Estimates from a network trained on simulations for known or invented materials (not first-principles results).

When Ti2W2O3 (C2/m) is calculated with ML-DFT-r2SCAN, the plasma frequency is 3.3 eV.
We ran ML-DFT-r2SCAN on Ga₂HgS₂ (P6₃/mmc) (remark: without LO-TO splitting) and found that its highest zone-center phonon frequency is 377 cm-1.
When YIr on InAlAs₂ (001) is calculated with ML-DFT-r2SCAN, the interface energy is -0.3 J/m².
When Ca₃MgO₂S₂ (Pna2₁) (temperature: 300) is calculated with ML-DFT-r2SCAN, the mean lattice thermal conductivity with one isotope of each element at 300 K by the Boltzmann equation in r2SCAN is 4 W/(m K).
When WB (112) with a CaCd₂Sb₂ (0001) overlayer is calculated with ML-r2SCAN+rVV10 (remark: this method failed a lab check), the work of separation is 1.4 J/m².
When the (111) surface of Ta2RhH2 (I4/mmm) is calculated with ML-RPBE, the adsorption energy of N by RPBE is -1.7 eV.
We ran ML-r2SCAN, quasi-harmonic to first order on B₂C₁₄Ca (Cmmm) and found that its mean linear thermal expansion at 300 K by r2SCAN is 4 10⁻⁶/K.
When an Al (111) contact to monolayer PdSe₂ is calculated with ML-r2SCAN+rVV10 with HSE06 band edges (remark: this method failed a lab check), the electron barrier is 0.9 eV.
We ran ML-DFT-r2SCAN on the (0 0 1) surface plane of MgNaP (P4/nmm) (from the bulk band edges) and found that its ionization energy is 3.0 eV.
When the (1 0 -3) surface plane of AsCu₂Rb₃SeTe (P2₁/c) is calculated with ML-DFT-r2SCAN, the ionization energy is 3.2 eV.
When Pm-3m PrMg(110) on I4/mcm Ba3SiO5(112) is calculated with ML-r2SCAN+rVV10 with HSE06 band edges (remark: this method failed a lab check; 4f levels left out), the electron barrier is 1.9 eV.
We ran ML-DFT-r2SCAN on CoGeSb (P2₁3) and found that its formation energy is 0.0 eV/atom.
We ran ML-DFT-r2SCAN on CrO₆TaTi (Pc) (calculated at 300 K) and found that its isotopically pure lattice thermal conductivity is 9 W/(m K).
We ran ML-DFT-r2SCAN on GaTe₃Y₄ (P6₃/mmc) and found that its plasma frequency is 2.5 eV.
When Al0.125Ga0.875As/ZnS0.5625Se0.4375 on Ge(110) is calculated with ML-HSE06 + spin-orbit coupling (remark: this method failed a lab check), the electron barrier from the first layer into the second is -0.1 eV.
We ran ML-DFT-HSE06 on melt-quenched amorphous Si₀.₆₈Ta₀.₁₉Al₀.₁₃O₁.₃₀₆N₀.₄₈₃ (remark: a learned potential made the glass) and found that its estimated gap with tail states is 3.6 eV.
When AgNa₉O₈SnXe (R-3) is calculated with ML-DFT-HSE06, the electronic permittivity is 3.2.
When the (1 1 1) surface plane of Ba₂GeHg (Fm-3m) is calculated with ML-DFT-r2SCAN, the ionization energy is 2.4 eV.
We ran ML-DFT-r2SCAN on A-site-ordered spinel Cr₄GaLiS₈ (remark: without LO-TO splitting) and found that its highest zone-center phonon frequency is 402 cm-1.
We ran ML-HSE06 + spin-orbit coupling on an InGaP (In content 6.25%)/Al₀.₈₁₂₅Ga₀.₁₈₇₅As₀.₈₁₂₅P₀.₁₈₇₅ heterostructure on a (001) GaAs substrate (remark: this method failed a lab check) and found that its electron barrier from the first layer into the second is 0.0 eV.
We ran ML-DFT-HSE06 on Na₂O₇S₂ (Pnma) and found that its estimated band gap is 7.6 eV.
When Cr2SbSe6 (P-31m) is calculated with ML-DFT-HSE06, the estimated band gap is 0.0 eV.
We ran ML-r2SCAN, quasi-harmonic to first order on Ba₂O₆OsPb (C2/m) and found that its mean linear thermal expansion at 300 K by r2SCAN is 11 10⁻⁶/K.
We ran ML-HSE06 + spin-orbit coupling on a Hg₀.₁₈₇₅Cd₀.₈₁₂₅S₀.₈₇₅Te₀.₁₂₅/InGaSb (In content 12.5%) heterostructure on a (110) InAs substrate (remark: this method failed a lab check) and found that its electron barrier from the first layer into the second is 0.8 eV.
We ran ML-DFT-r2SCAN on Fe₆Ge₅LaPd (P-6m2) and found that its formation energy is -0.2 eV/atom.
We ran ML-HSE06 + spin-orbit coupling on a MgTe/CdS₀.₁₂₅Se₀.₂₅Te₀.₆₂₅ heterostructure on a (001) Cd₀.₅Mg₀.₅Te substrate (remark: this method failed a lab check) and found that its hole barrier from the first layer into the second is -0.5 eV.
We ran an ML model of the study of a defect (r2SCAN+rVV10, against HSE06's band edges) on a Mg-on-Al substitution in ordered In₀.₅Al₀.₅N (Pna2₁) (remark: further charges may be stable) and found that its defect's formation energy in mid-gap, under the growth that favours it is 1.3 eV.
When a β-AlGaO₃/β-(In₀.₁₂₅Ga₀.₈₇₅)₂O₃ heterostructure on a (010) β-Al₀.₅Ga₁.₅O₃ substrate is calculated with an ML model of a dielectric-dependent hybrid + spin-orbit coupling (remark: this method failed a lab check), the electron barrier from the first layer into the second is -1.4 eV.
We ran ML-DFT-r2SCAN on OTiZn₄ (R3m) and found that its shear modulus is 54 GPa.
We ran ML-DFT-r2SCAN on Al₅Cu₂ (C2/c) and found that its estimated band gap is 0.0 eV.
We ran ML-DFT-r2SCAN on the (130) surface of Ti3PtO (Cmcm) and found that its adsorption energy of CO by r2SCAN is -2.5 eV.
When HfMnRu₂ (P4/mmm) is calculated with ML-DFT-r2SCAN, the plasma frequency is 4.7 eV.